monoclinic Ba2Mn3OF12 (11-2) surface [C2/c]
functional: ML-r2SCAN+U
filled surface states above valence top: 0.25 eV

orthorhombic Ac2Te3 [Imm2]
functional: ML-r2SCAN+rVV10 and r2SCAN
elastic constant (C12): 25 GPa

Ba2MnFeSe5 [Cmc21]
functional: ML-r2SCAN+rVV10
resistivity times mean free path along best axis: 61 ×10⁻¹⁶ Ω m²

triclinic SrSeF6 [P-1]
functional: ML-r2SCAN and HSE06
birefringence: 0.06